compound  symmetry  system  theory  remark  result
Ta2CuCl4 (2L)  -  -  ML-r²SCAN+rVV10  this method failed a lab check  W_sep 0.261 J/m²
monoclinic MnNi7As3Pd7  Cm, #8  -  ML-r2SCAN  -  G 47.0 GPa
BaGe(PO4)2  C2/m  C on O's site  ML-HSE06  further charges may be stable  acceptor ionization energy (0/-1) 3.67 eV
cubic Nb9Ti3Sb3Te4As4  F-43m, #216  -  ML-r2SCAN  -  average linear thermal expansivity at T = 300 K 7.5 ×10⁻⁶ K⁻¹
a-Ge-Te-In-Sb (29 at.% Te, 25 at.% In and 4 at.% Sb, balance Ge)  -  -  ML-r²SCAN with HSE06's shift  a learned potential made the glass; this method failed a lab check  estimated Tauc-plot optical bandgap 0.27 eV
triclinic NbHf6GdO16  P1, #1  -  ML-r2SCAN  -  ε_inf 4.75
Al impurity in W at T = 600 K  -  -  ML-r2SCAN  -  free energy change per solute atom on segregation from the bulk to grain boundaries -0.56 eV
tetragonal CuPtPdSb  P4/mmm, #123  (111) facet  ML-r2SCAN  -  work function φ 4.67 eV
AlAs–Ge0.5Si0.5 heterointerface, (110) orientation, at the in-plane lattice constant of Ge  -  -  ML-HSE06 with spin–orbit coupling  this method failed a lab check  CBO (Si0.5Ge0.5 relative to AlAs) -0.12 eV
Ta3Pd on amorphous SiO2  -  -  ML-r2SCAN  a learned potential made the glass; this method failed a lab check  WF_eff 4.16 eV
orthorhombic AlZr48Mg15Si16  Fmm2, #42  -  ML-r2SCAN  -  bulk modulus K 101 GPa
orthorhombic TiFe2O5  Cmc21, #36  (010) facet  ML-r²SCAN+rVV10  -  surface energy σ 1.14 J/m²
CaMgBe2H8  P-3  -  ML-r2SCAN  -  estimated band-gap energy 4.61 eV
tetragonal RbCs3Po2  P-4m2, #115  -  ML-HSE06  -  estimated band-gap energy 2.10 eV
Tl2Hf(BO3)2  R-3m  -  ML-r²SCAN+rVV10  -  CBM effective mass 0.71 mₑ
tetragonal Cs4PoSe  P4/mmm, #123  (104) facet  an ML model of the study of adsorption in HSE06+D4 (starting from r²SCAN's structures)  -  energy of adsorption of CO from the D4-corrected HSE06 hybrid functional -0.31 eV
ZnGeN2(100) [Pna21] on SrS(100) [Fm-3m]  -  -  ML-r²SCAN+rVV10 with HSE06 band edges  -  VBO (ZnGeN2 relative to SrS) 0.10 eV
BiCuTeCl2  Cmcm  -  ML-r2SCAN  -  hole effective mass 1.20 mₑ
tetragonal Zn2MgGe2  I4/mmm, #139  (112) facet  ML-r2SCAN  -  surface energy σ 0.46 J/m²
NaInSe2  R-3m  -  ML-r²SCAN+rVV10  -  estimated band-gap energy 1.48 eV
P42/mnm RuO2(100) on F-43m AlAs(110)  -  -  ML-r²SCAN+rVV10  this method failed a lab check  ideal work of separation 2.12 J/m²
rhombohedral In2AsP  R3m, #160  tellurium substituting for phosphorus (TeP)  ML-HSE06  further charges may be stable  trap level Et − Ev (+1/0) 0.84 eV
CsBaBiCl6  P-31c  (10-12) surface  ML-r2SCAN  -  E_vac − E_VBM 6.80 eV
orthorhombic BeHf4N2  Cmcm, #63  (130) facet  ML-r2SCAN  -  surface energy σ 2.05 J/m²